ML estimates for possibly hypothetical materials.

Formula; Space group; System; Method; Remark; Result
Mg0.125Zn0.875O/AlN on AlN(0001); -; -; ML-HSE06+SOC; this method failed a lab check; CBO (AlN − Mg0.125Zn0.875O) 1.64 eV
SrMgCu4; F-43m; -; ML-DFT-r2SCAN; -; Drude plasma frequency 5.02 eV
crystalline WZrC2 on amorphous HfSiO4; -; -; ML-DFT-r2SCAN; a learned potential made the glass; unrelaxed work of separation 1.26 J/m²
BaMgB12 (barium magnesium boride); Fm-3m; vacant Mg site, in the growth that favours it most; ML-r2SCAN with HSE06 band edges; further charges may be stable; defect formation energy at mid-gap 1.12 eV